Rough figures, taken from calculations and perturbed at random

## AlAs (F-43m), interstitial N atom in the -1 charge state, zinc-blende
approximate HSE06 results
migration barrier (in all three dimensions): 1.87 eV

## SiC (P63mc), interstitial zinc diffusion, 4H, charge +2
approximate r2SCAN results
diffusion barrier (within the (0 0 1) plane): 1.75 eV

## Y3Al5O12 (Ia-3d), interstitial titanium diffusion, garnet, charge +4
approximate HSE06 results
remark: In r2SCAN a form with the displaced host atom further from the guest, or the host further rearranged, lies up to 0.2 eV below the lowest compact form
migration enthalpy (in all three dimensions): 1.1 eV

## HfO2 (Pca21), N migration by the interstitial mechanism, polar orthorhombic, charge -3
approximate r2SCAN results
remark: r2SCAN's barrier changed by -0.35 eV from the smaller supercell to the larger, so it may not be converged in the cell's size
energy barrier for diffusion (excluding formation) (along [0 0 1]): 1.34 eV

## Ir (Fm-3m), interstitial helium diffusion, fcc
approximate r2SCAN results
migration barrier (in all three dimensions): 0.42 eV

## Y2O3 (Ia-3), S migration by the vacancy mechanism, bixbyite, on O's site, paired with a vacancy of O, charge +2
approximate r2SCAN results
diffusion barrier (in all three dimensions): 2.8 eV

## AlN, O atom at an interstitial site with charge 0, wurtzite
approximate r2SCAN results
migration enthalpy (in all three dimensions): 1.55 eV

## fluorite-type NiSi2, H_int
approximate r2SCAN results
remark: The final single points moved r2SCAN's barrier by +0.24 eV, so it depends on the k-points, or on which electronic state a run finds
migration barrier (in all three dimensions): 0.59 eV

## rhombohedral YOF, interstitial Zn atoms in charge state 0
approximate r2SCAN results
diffusion barrier (within the (0 0 1) plane): 0.94 eV

## Si2N2O (Cmc21), +1 state of the interstitial Co atom, orthorhombic, unpaired electrons: 2
approximate HSE06 results
hopping barrier for long-range diffusion (along [0 0 1]): 0.21 eV

## crystalline InGaZnO4, with Ga and Zn ordered in rows, La on interstitial sites in the +3 charge state
approximate HSE06 results
remark: In r2SCAN another form that isn't compact lies up to 0.5 eV below the one that the barrier counts from
hopping barrier for long-range diffusion (along [0 1 0]): 2.03 eV

## Si (Fd-3m), W interstitial with charge 0, diamond-cubic
approximate HSE06 results
remark: At the highest saddle the closed shell isn't the lowest electronic state; If the spin changes on the way, to 2 unpaired electrons, the barrier in r2SCAN could be as low as 2.33 eV; If the spin changes on the way, to 2 unpaired electrons, the barrier in HSE06 could be as low as 2.27 eV; If the spin changes on the way, to 4 unpaired electrons, the barrier in r2SCAN in the smaller cell could be as low as 2.49 eV
kinetic barrier to long-range diffusion (in all three dimensions): 2.56 eV

## hexagonal La2O3, O-site S with an adjacent O vacancy with charge 0
approximate r2SCAN results
remark: At the highest saddle the closed shell isn't the lowest electronic state; In r2SCAN a state with 2 unpaired electrons is lower at the lowest form or the saddle, and no path was calculated in it
migration enthalpy (within the (0 0 1) plane): 3.16 eV

## SnO (P4/nmm), C on interstitial sites with charge -2, tetragonal
approximate r2SCAN results
remark: In r2SCAN a form with the displaced host atom further from the guest, or the host further rearranged, lies up to 0.8 eV below the lowest compact form
migration energy (within the (0 0 1) plane): 0.98 eV

## GeO2, Zn interstitial in charge state +2, α-quartz
approximate r2SCAN results
migration barrier (along [0 0 1]): 0.62 eV

## C, +2 state of Ge in interstitial configuration, diamond-cubic
approximate r2SCAN results
migration enthalpy (in all three dimensions): 5.18 eV